Rough figures, taken from calculations and perturbed at random

Crystal	System	Functional	Remark	Energy of the 0/-2 transition above the valence band top [eV]
monoclinic HfO2	Sn_Hf-Sr_Hf complex	approximate HSE06	the host may rearrange around Sn_Hf–Sr_Hf(0)	1.19